Rough figures, taken from calculations and perturbed at random.

As for H_i at the Si<sub>0.75</sub>Ge<sub>0.25</sub>/Si(110) heterointerface (at a coverage of 1.19 × 10¹⁴ atoms cm⁻²) (remark: the alloy is an ordered stand-in), the E(impurity at interface) − E(impurity in bulk Si) with approximate r²SCAN comes out at -0.04 eV.
Evaluating the Q<sub>d</sub> for Mn migration by the vacancy mechanism in Au (Fm-3m, fcc, on Au's site, paired with a vacancy of Au) with approximate r²SCAN gives about 0.7 eV.
With approximate HSE06, the pair binding energy for neutral defects (isolated defects minus complex) for the Sn-vacancy pair (SnGa–VO) in monoclinic ZnGaInO<sub>4</sub> (P2/m, ordered alloy structure) is about 1.16 eV.
The entry for CdMgS (Cd fraction 0.375)/MgSTe (Te fraction 0.125), pseudomorphic on GaAs(110) records the approximate HSE06 + SOC conduction band offset of MgS<sub>0.875</sub>Te<sub>0.125</sub> with respect to Cd<sub>0.375</sub>Mg<sub>0.625</sub>S as about 0.2 eV.
Q: What is the approximate HSE06 charge-state transition level (0/+1) under the CBM for the As-C pair (AsSi–CSi) in zinc-blende Si<sub>0.5</sub>Ge<sub>0.5</sub> (ordered alloy structure) (remark: As_Si–C_Si(+1) can rearrange into a lower defect; at or just beyond a band edge in HSE06)? A: about -0.30 eV.
Modelling interstitial Pd diffusion in bulk 2H-MoS<sub>2</sub> (neutral) with approximate HSE06, one finds that the barrier to migration along the (0 0 1) plane is about 1.0 eV.
